Machine-learning estimates, not calculations

## Fe (111) [Im-3m] on a PtTe (0001) [R-3m] substrate
ML-estimated r2SCAN+rVV10 results
work of separation: 2.56 J/m²